Estimates, from a fitted model

Columns: ML-estimated stiffness coefficient C13 [GPa]; ML-estimated thermal conductivity [W m⁻¹ K⁻¹]; ML-estimated linear thermal expansion coefficient [×10⁻⁶ K⁻¹]; ML-estimated bulk modulus [GPa]; ML-estimated energy of formation [eV/atom]
Hf3P4: 67, 5.2, 9, 135, -1.25
Tl9BiSe6: 19.4, 0.368, 20, 27.7, -0.34
Sr2Be2Nb2O: 32.4, 6.2, 13, 72, -0.72
La2Al17: 41.5, 34.0, 16, 74, -0.24
vanadium digermanide (VGe2): 58, 10.2, 13, 135, -0.17
K4HoTmF10: 23.7, 1.58, 26, 38.8, -3.72
Ba6Mn2Ni5B2O18: 64, 1.96, 12, 104, -2.39
Na0.95Li0.05: 6.7, 105, 62, 7.0, 0.00
Mn3Ge0.3Pt0.7: 55, 9.8, 14, 115, -0.27
TiNi2: 116, 14.5, 11, 184, -0.37
Mn1.92Fe0.08B: 103, 9.8, 11, 218, -0.33
Ni5Si3: 133, 20.7, 13, 189, -0.49
LaPd2: 85, 22.3, 14, 108, -0.85
Mg0.97Mn0.03O2H2: 8.6, 13.7, 15, 41.1, -1.90
KNiBr3: 10.1, 1.01, 30, 19.5, -1.24
Ca6SiRu3O14: 94, 2.71, 10, 127, -2.58